Estimated by a model fitted to DFT

1. Ni(111) on MgB-ended MgB2(10−14) (aluminium diboride structure): ML-predicted r²SCAN+rVV10 (remark: this method has passed no lab check, and failed one on pairs that react) work of separation 3.34 J/m²
2. tetragonal Sn(100) on hexagonal ZnS(101̄0) [4H polytype]: ML-predicted r²SCAN+rVV10 (remark: this method failed a lab check: work of separation) work of separation 0.53 J/m²
3. cubic InSb(110) on orthorhombic Rb₂S₃(110): ML-predicted r²SCAN+rVV10 work of separation 0.31 J/m²
4. Cmcm ZrSi2(001) on Pnma SrTa2O6(100): ML-predicted r²SCAN+rVV10 (remark: this method failed a lab check: work of separation) work of separation 1.22 J/m²
5. α-Pa(101) on orthorhombic Ti₆Ge₅(110): ML-predicted r²SCAN+rVV10 work of separation 3.49 J/m²
6. Cmcm ZrTe5(010) on Fm-3m Co2MnGa(111): ML-predicted r²SCAN+rVV10 work of separation 1.73 J/m²
7. orthorhombic YSi(001) on hexagonal PtSn(101̄0): ML-predicted r²SCAN+rVV10 work of separation 2.15 J/m²
8. orthorhombic MgSiN₂(100) on tetragonal CuAlS₂(101): ML-predicted r²SCAN+rVV10 work of separation 1.45 J/m²
9. La(111) on C(111) (diamond structure): ML-predicted r²SCAN+rVV10 (remark: this method failed its lab check) work of separation 1.81 J/m²
10. Ti(0001)/MgF₂(101): ML-predicted r²SCAN+rVV10 (remark: this method failed a lab check: a work of adhesion's change between two substrates) work of separation 1.16 J/m²
11. cubic Ba₂MgWO₆(100) on monoclinic Ba₂ZnO₃(001): ML-predicted r²SCAN+rVV10 work of separation 1.95 J/m²
12. hexagonal Y₅Ge₃(0001) on cubic FeNi₃(111): ML-predicted r²SCAN+rVV10 work of separation 2.98 J/m²
13. orthorhombic PtGe(001) on tetragonal TiSb₂(110): ML-predicted r²SCAN+rVV10 work of separation 1.9 J/m²
14. fluorite-type PrH₂(110) on double perovskite Ca₃WO₆(001): ML-predicted r²SCAN+rVV10 (remark: this method failed a lab check: work of separation) work of separation 1.38 J/m²
15. δ-Ni₂Si(100) on cubic SrCl₂(110): ML-predicted r²SCAN+rVV10 (remark: this method failed a lab check: work of separation) work of separation 0.93 J/m²
16. fcc Co(111) on Pu2C3-type Y₂C₃(110): ML-predicted r²SCAN+rVV10 work of separation 2.4 J/m²